Estimates, from a fitted model

ML-estimated lattice thermal conductivity [W/m·K]
RuGe<sub>0.14</sub>Sb<sub>2</sub>Te<sub>0.86</sub> 1.29
Sn<sub>6</sub>PtN 1.60
NiSb<sub>3</sub> 3.68
Al2Bi3K2 1.22
F-43m Nb<sub>0.645</sub>CoGe<sub>0.215</sub>Sb 3.18
Yb<sub>0.94</sub>Fe<sub>4</sub>Sb<sub>11.4665</sub>N<sub>0.6035</sub> 1.27
CdAg<sub>2</sub>SnTe<sub>4</sub> 0.85
Al6FeNi 3.56
Sc<sub>0.2</sub>Lu<sub>0.8</sub>AuSn 5.8
EuBe2P2 10.9
NaBaS<sub>0.1</sub>Te<sub>1.9</sub> 0.64
Ba<sub>0.92</sub>V<sub>4</sub>Sb<sub>11.34</sub>Ho<sub>0.7</sub> 1.48
RuGe<sub>0.11</sub>Sb<sub>2</sub>Te<sub>0.89</sub> 1.31
Pr<sub>0.9</sub>Fe<sub>3.2</sub>Ru<sub>0.8</sub>Sb<sub>12</sub> 1.24
I41/acd SmTaS4 1.89
K<sub>16</sub>ZnHg<sub>3</sub>P<sub>8</sub> 0.78